Estimates for ideal, clean interfaces

{"compound": "tetragonal TaRu(101)/tetragonal silver gallium sulfide (110) interface", "method": "ML-predicted r²SCAN+rVV10", "remark": "this method failed a lab check: work of separation", "interface separation energy [J/m²]": 2.39}
{"compound": "tetragonal hafnium dihydride (101)/orthorhombic Hf₃AlN(010) interface", "method": "ML-predicted r²SCAN+rVV10", "interface separation energy [J/m²]": 3.14}
{"compound": "P63/mmc Zr(10-10) on P4/mmm MnIr(101)", "method": "ML-predicted r²SCAN+rVV10", "interface separation energy [J/m²]": 4.22}
{"compound": "potassium chloride (110) with an AgMg(110) overlayer", "method": "ML-predicted r²SCAN+rVV10", "remark": "this method failed a lab check: a work of adhesion's change between two substrates", "work of interfacial separation per unit area [J/m²]": 0.37}